{"compound": "Zr", "space_group": "P63/mmc", "system": "dilute Ge solute", "method": "ML-r2SCAN meta-GGA", "solution energy relative to the elemental solute [eV]": -1.07}
{"compound": "Hf", "space_group": "P63/mmc, No. 194", "system": "Pd at infinite dilution", "method": "ML-r2SCAN meta-GGA", "solution energy relative to the elemental solute [eV]": -0.31}